ML-r²SCAN gives Ba8 Lu2 O18 Y2 Zr1 (Pbam) a shear elastic modulus of 50 GPa.